PbSrF6 [Fm-3m, cubic]; ML-r²SCAN; mean electron mass: 1.00 electron masses
La2Ni(SeO4)2·6H2O [P21/c]; ML-r2SCAN+U; mean electron mass: 16.6 electron masses
KTaAs2P4O18 [Pm]; ML-r²SCAN; mean electron mass: 1.47 electron masses
FeNaBr3 [Pnma, orthorhombic]; ML-r2SCAN+U; mean electron mass: 9.2 electron masses
CuTmS2 [Pnma, orthorhombic]; ML-r2SCAN+rVV10; mean electron mass: 0.75 electron masses
PuLaNa2S4 [P2/m, monoclinic]; ML-r²SCAN; mean electron mass: 12.9 electron masses
C20H16Mn2O4S2 [P-1, triclinic]; ML-r2SCAN+rVV10; mean electron mass: 6.5 electron masses
Ba2Mn2CoSi2O13P [P-1, triclinic]; ML-r2SCAN+U; mean electron mass: 8.6 electron masses
C12H20N2OV [P21, monoclinic]; ML-r2SCAN+rVV10; mean electron mass: 21.1 electron masses
NiCuSe2O8 [P-1, triclinic]; ML-r²SCAN; mean electron mass: 12.8 electron masses
DyLaO2Cl2 [P4/nmm, tetragonal]; ML-r2SCAN+rVV10; mean electron mass: 0.86 electron masses
ordered Ta1.8Nb0.2O5 [I-4, tetragonal]; ML-r²SCAN; mean electron mass: 1.40 electron masses
Mo7OsS16 [Amm2, orthorhombic]; ML-r2SCAN+rVV10; mean electron mass: 2.62 electron masses
CdLaAsO [R-3m, rhombohedral]; ML-r²SCAN; mean electron mass: 0.38 electron masses
C16H12FeO2Se [P-1, triclinic]; ML-r2SCAN+rVV10; mean electron mass: 7.8 electron masses
ZnBa2B2S6 [C2/m, monoclinic]; ML-r2SCAN, without spin-orbit coupling, over all directions; mean electron mass: 0.71 electron masses